These calculated values have been blurred a little, so none is exact

An O–O defect pair (O_i–O_i) in cubic yttrium(III) oxide [Ia-3] was studied in approximate HSE06 hybrid DFT, where its Eb for O_i^{×} + O_i^{•} → (O_i–O_i)^{•} (energy cost of separating the pair) equals 0.02 eV. P migration by the interstitial mechanism in BN [P63/mmc] (hexagonal, charge -1) was studied in approximate HSE06 hybrid DFT, where its Em in the (0 0 1) plane equals 1.11 eV. Diffusion of interstitial W in disilicon dinitride oxide [Cmc21] (orthorhombic, charge state +2, unpaired electrons: 2) was studied in approximate HSE06 hybrid DFT (remark: If the spin changes on the way, to 4 unpaired electrons, the barrier in r2SCAN could be as low as 0.76 eV; If the spin changes on the way, to 4 unpaired electrons, the barrier in HSE06 could be as low as 0.77 eV), where its E_mig along [0 0 1] equals 1.14 eV. Within approximate HSE06 hybrid DFT, a Si–vacancy defect pair (Si_Hf–V_O) in polar orthorhombic hafnium dioxide [Pca21] is found to have an Eb for Si_Hf′′ + V_O′′ → (Si_Hf–V_O)′′′′ (energy cost of separating the pair) of 1.68 eV. Within approximate HSE06 hybrid DFT, a Cd–O defect pair (Cd_Ga–O_N) in wurtzite gallium(III) nitride is found to have an Eb for Cd_Ga′ + O_N^{•} → (Cd_Ga–O_N)^{×} (energy cost of separating the pair) of 1.27 eV. Within approximate HSE06 hybrid DFT, substitutional F on the S site in molybdenite (molybdenum(IV) sulfide) [P63/mmc] is found to have a (0/1-) charge transition level above the VBM of 1.52 eV. C on Si's site next to F on O's site in alpha-quartz SiO2 [P3221] was studied in approximate HSE06 hybrid DFT, where its (1+/0) charge transition level above the VBM equals 5.32 eV. Within approximate HSE06 hybrid DFT, a B–F defect pair (B_C–F_i) in 4H-silicon carbide is found to have an Eb for B_C′ + F_i^{•} → (B_C–F_i)^{×} (energy cost of separating the pair) of 2.06 eV. Within approximate HSE06 hybrid DFT, diffusion of interstitial Fe in aluminum arsenide [F-43m] (zinc-blende, charge state 0, unpaired electrons: 2) is found to have an Em (3D) of 0.69 eV. An In–S defect pair (In_Zn–S_O) in wurtzite zinc(II) oxide [P63mc] was studied in approximate HSE06 hybrid DFT, where its Eb for EF = Ev + Eg/2 (energy cost of separating the pair) equals 0.07 eV. Within approximate r2SCAN meta-GGA, La migration by the interstitial mechanism in YOF [R-3m] (rhombohedral, charge +3) (remark: In r2SCAN the search met a form with two or more host atoms on other elements' sites, 3.7 eV under the path's top) is found to have an Em in the (0 0 1) plane of 3.85 eV. A Ga–Ga defect pair (Ga_As–Ga_As) in zinc-blende gallium(III) arsenide was studied in approximate HSE06 hybrid DFT, where its (2+/1+) charge transition level above the VBM equals 0.3 eV. Within approximate HSE06 hybrid DFT, a Zn–Na defect pair (Zn_Si–Na_i) in diamond cubic silicon [Fd-3m] is found to have an Eb for neutral pair from neutral constituents (energy cost of separating the pair) of 1.67 eV. In on Ga's site next to a vacancy of Ga in beta-Ga2O3 [C2/m] was studied in approximate HSE06 hybrid DFT (remark: In_Ga–v_Ga(+1) can rearrange into a lower defect; In_Ga–v_Ga can rearrange into a lower defect; the host may rearrange around In_Ga–v_Ga(+1); v_Ga(+1) can rearrange into a lower defect; the host may rearrange around v_Ga(+1); v_Ga can rearrange into a lower defect), where its Eb for In_Ga^{×} + V_Ga^{•} → (In_Ga–V_Ga)^{•} (energy cost of separating the pair) equals -0.85 eV. Within approximate HSE06 hybrid DFT, O on N's site next to Zr on Al's site in wurtzite AlN [P63mc] is found to have a (1+/0) charge transition level above the VBM of 4.18 eV. Within approximate HSE06 hybrid DFT, Zn on Al's site next to interstitial H in alpha-Al2O3 [R-3c] is found to have a (0/2-) charge transition level above the VBM of 6.35 eV. Within approximate HSE06 hybrid DFT, a Sn–vacancy defect pair (Sn_In–V_In) in IGZO [P2/m] (ordered mixed crystal) is found to have a (1-/2-) charge transition level below the CBM of 1.87 eV. Within approximate HSE06 hybrid DFT, a Ga–vacancy defect pair (Ga_Mg–V_Mg) in rock-salt magnesia is found to have a (2+/1+) charge transition level above the VBM of -0.12 eV. Diffusion of interstitial Ar in beryllia [P63mc] (wurtzite, charge state 0) was studied in approximate r2SCAN meta-GGA, where its Em (3D) equals 0.81 eV. Within approximate HSE06 hybrid DFT, a vacancy of Zn next to a vacancy of Zn in ZnTe [F-43m] (remark: v_Zn–v_Zn can rearrange into a lower defect) is found to have an Eb for V_Zn′′ + V_Zn′ → (V_Zn–V_Zn)′′′ (energy cost of separating the pair) of -0.23 eV. Within approximate HSE06 hybrid DFT, B migration by the interstitial mechanism in CaF2 [Fm-3m] (fluorite-type, charge +3) (remark: 1 of the search's elastic bands or relaxations gave no result, which could hide a lower path) is found to have an Em (3D) of 0.64 eV. Within approximate r2SCAN meta-GGA, vacancy-assisted diffusion of substitutional Ni on Ta sites in tantalum metal [Im-3m] (bcc) is found to have an Em (3D) of 1.35 eV. C on O's site next to interstitial F in bixbyite In2O3 [Ia-3] was studied in approximate HSE06 hybrid DFT (remark: C_O–F_i(+2) can rearrange into a lower defect; the host may rearrange around C_O(+4); F_i can rearrange into a lower defect), where its Eb for C_O^{••••} + F_i′ + e⁻ → (C_O–F_i)^{••} (energy cost of separating the pair) equals 2.07 eV. Within approximate HSE06 hybrid DFT, a La–N defect pair (La_Hf–N_O) in zircon-type hafnium orthosilicate is found to have an Eb for neutral pair from neutral constituents (energy cost of separating the pair) of 1.85 eV. Within approximate HSE06 hybrid DFT, an Al–B defect pair (Al_C–B_C) in cubic diamond (carbon) is found to have a (1-/2-) charge transition level above the VBM of 3.74 eV. Within approximate HSE06 hybrid DFT, a vacancy–O defect pair (V_Si–O_i) in beta-silicon nitride [P63/m] (remark: v_Si–O_i can rearrange into a lower defect; v_Si can rearrange into a lower defect) is found to have an Eb for p-type limit, EF = Ev (energy cost of separating the pair) of 4.52 eV. Zn migration by the interstitial mechanism in GeO2 [P3121] (α-quartz, charge +2) was studied in approximate r2SCAN meta-GGA, where its E_mig along [0 0 1] equals 0.11 eV. Ar migration by the interstitial mechanism in YF3 [Pnma] (orthorhombic, charge 0) was studied in approximate r2SCAN meta-GGA (remark: In r2SCAN another form that isn't compact lies up to 0.2 eV below the one that the barrier counts from), where its E_mig along [0 1 0] equals 0.08 eV. Mg on Hf's site next to Ta on Hf's site in HfZrO4 [Pc] (an ordered alloy) was studied in approximate HSE06 hybrid DFT, where its (0/1-) charge transition level below the CBM equals 5.18 eV. Within approximate HSE06 hybrid DFT, a Si–vacancy defect pair (Si_In–V_As) in CuAu-type In0.5Ga0.5As (ordered mixed crystal) is found to have an Eb for p-type limit, EF = Ev (energy cost of separating the pair) of -0.8 eV. Cl on S's site next to interstitial H in 2H-WS2 [P63/mmc] was studied in approximate HSE06 hybrid DFT, where its Eb for EF = Ev + Eg/2 (energy cost of separating the pair) equals 0.46 eV. Within approximate r2SCAN meta-GGA, Na migration by the interstitial mechanism in GaSb [F-43m] (zinc-blende, charge +1) is found to have an Em (3D) of 0.98 eV.